Surrogate-model predictions

Crystal; Symmetry; System; Method; Binding energy (positive if they attract) (Be_Si(-2) + N_C(+1) → Be_Si–N_C(-1)) [eV]
3C-SiC; F-43m; 1NN complex of substitutional Be on the Si site with substitutional N on the C site; ML-estimated HSE06; 1.79